ordered Ba0.5Ca0.5O2 (space group C2, #5) by ML-r²SCANh → static relative permittivity 10
Dy2 Sr1 Te4 (space group I41/amd, #141) by ML-DFT-HSE06 → static relative permittivity 14
Li6 Lu3 Mo2 O24 Sc4 (space group Pc, #7) by ML-r²SCAN and PBEsol+U → static relative permittivity 22
ordered SiSe0.75S0.25 (space group P-1, #2) by ML-r²SCAN and r²SCAN+rVV10 → static relative permittivity 12